Estimated by a model fitted to DFT

[surrogate r2SCAN+rVV10] Sc(0001)/fluorite-structured NiSi2(111) stack (remark: this method has passed no lab check, and failed one on pairs that react): W_sep = 3.45 J m-2
[surrogate r2SCAN+rVV10] tetragonal CuMnAs(001) on orthorhombic perovskite NaMgF3(010) (remark: this method failed a lab check: work of separation): W_sep = 0.72 J m-2
[surrogate r2SCAN+rVV10] fluorite-type DyH2(110) on cubic K2Se(111) (remark: this method failed a lab check: work of separation): W_sep = 0.43 J m-2
[surrogate r2SCAN+rVV10] Rh(111)/Al-terminated γ-LiAlO2-structured LiAlO2(101) stack (remark: this method failed a lab check: a work of adhesion's change between two substrates): W_sep = 1.56 J m-2
[surrogate r2SCAN+rVV10] P4/mbm Hf3Si2(100) on I-42d AgInSe2(110) (remark: this method failed a lab check: work of separation): W_sep = 2.38 J m-2
[surrogate r2SCAN+rVV10] tetragonal TaAs(001) on tetragonal FePt(001): W_sep = 4.92 J m-2
[surrogate r2SCAN+rVV10] PbFCl-type NdOCl(001) on orthorhombic RuGa2(001): W_sep = 0.43 J m-2
[surrogate r2SCAN+rVV10] tetragonal Sr3Ti2O7(001) on defect chalcopyrite ZnIn2Se4(100): W_sep = 0.29 J m-2
[surrogate r2SCAN+rVV10] cubic Laves phase YPt2(111) on orthorhombic Si2N2O(110) (remark: this method failed a lab check: work of separation): W_sep = 3.13 J m-2
[surrogate r2SCAN+rVV10] B2 YAg(100) on orthorhombic SrNbO3(101): W_sep = 2.25 J m-2
[surrogate r2SCAN+rVV10] cubic Laves phase HfMo2(100) on antifluorite Na2O(110) (remark: this method failed a lab check: work of separation): W_sep = 2.33 J m-2
[surrogate r2SCAN+rVV10] Fd-3m NdMg2(111) on R3m InSe(0001) (remark: this method failed a lab check: work of separation): W_sep = 1.67 J m-2
[surrogate r2SCAN+rVV10] CuPd(110) on SiC(11−20) (4H structure) (remark: this method failed its lab check): W_sep = 3.08 J m-2
[surrogate r2SCAN+rVV10] tetragonal Ir3Si(001) on monoclinic La2Si2O7(011) (remark: this method failed a lab check: work of separation): W_sep = 1 J m-2
[surrogate r2SCAN+rVV10] orthorhombic MgB7(001) on half-Heusler LiZnP(110): W_sep = 1.5 J m-2
[surrogate r2SCAN+rVV10] tetragonal LaCuOS(102) on cubic RbCl(110): W_sep = 0.47 J m-2
[surrogate r2SCAN+rVV10] Fm-3m Ac(100) on Fm-3m LuS(100): W_sep = 1.1 J m-2
[surrogate r2SCAN+rVV10] orthorhombic Pt2Ge3(100) on orthorhombic Na2PtO2(011) (remark: this method failed a lab check: work of separation): W_sep = 0.88 J m-2
[surrogate r2SCAN+rVV10] Fm-3m Al(111) on P-6m2 WC(11-20): W_sep = 3.95 J m-2
[surrogate r2SCAN+rVV10] cubic Nb3Sn(100) on cubic AuZn(111): W_sep = 3.26 J m-2
[surrogate r2SCAN+rVV10] tetragonal TiH2(112) on cubic FeSi(100) (remark: this method failed a lab check: work of separation): W_sep = 3.16 J m-2
[surrogate r2SCAN+rVV10] Re(0001)/Fe2P-structured Pd2Si(0001) stack (remark: this method has passed no lab check, and failed one on pairs that react): W_sep = 3.62 J m-2
[surrogate r2SCAN+rVV10] hexagonal Ti2AlC(0001) on trigonal Hf2N2S(0001) (remark: this method failed a lab check: work of separation): W_sep = 3.48 J m-2
[surrogate r2SCAN+rVV10] fcc Cu(111) on tetragonal TaTe4(110): W_sep = 1.1 J m-2